Values estimated by a neural network for possibly hypothetical materials:

Within ML-r2SCAN, the largely disordered Y<sub>3</sub>Tl/ZrO<sub>2</sub> interface (remark: a learned potential made the glass) is found to have a rigid work of separation of 4.68 J/m2.
Within ML-r2SCAN, Ru3Os on amorphous Al2O3 with 2 O/nm² between them (remark: a learned potential made the glass) is found to have a rigid work of separation of 1.59 J/m2.